Surrogate-model predictions

Br on F's site next to C on F's site in CaF2 (space group Fm-3m) was studied in ML-estimated HSE06 (remark: shallow levels aren't counted), where its (+3/+5) thermodynamic transition level above the valence band edge equals 3.45 eV.